Surrogate-model predictions

According to estimated HSE06, the Cl_i-H_i pair in theta-Al2O3 (space group C2/m) (remark: shallow levels aren't counted) has a ε(0/-2) referenced to the valence band edge of 5.14 eV. According to ML-HSE06, a fluorine atom at an interstitial site next to interstitial nitrogen in monoclinic HfO2 (remark: shallow levels aren't counted) has a transition level for +2/+1 relative to the VBM of 1.44 eV. At the ML-HSE06 level, C occupying one O site with Ca on the Si sublattice as its nearest neighbour in alpha-quartz SiO2 (space group P3221) (remark: shallow levels aren't counted) shows a transition level above valence band (-1/-2) of 5.76 eV. According to surrogate HSE06, Cd on Mg's site next to Y on Mg's site in rock-salt MgO (remark: shallow levels aren't counted) has a (+1/0) level measured from the valence band maximum of 5.84 eV. At the ML-HSE06 level, a complex of a Mg_Zr substitution and silicon at an oxygen site in monoclinic ZrO2 (remark: shallow levels aren't counted) shows a thermodynamic -3/-4 level above the valence band of 4.01 eV. According to ML-HSE06, an extra, interstitial Li atom beside Ga substituting for O in HfZrO4 (space group Pc) (an ordered alloy) (remark: shallow levels aren't counted) has a E(+4/+2) − E_VBM of 2.66 eV. At the ML-predicted HSE06 level, Sb on Si's site next to W on Si's site in c-Si (remark: shallow levels aren't counted) shows a transition level above valence band (+1/0) of 0.98 eV. At the estimated HSE06 level, Te on the Si site beside substitutional N on the Si sublattice in 3C-SiC (space group F-43m) (remark: shallow levels aren't counted) shows a thermodynamic charge transition level (+2/+1) from the valence band of 1.57 eV.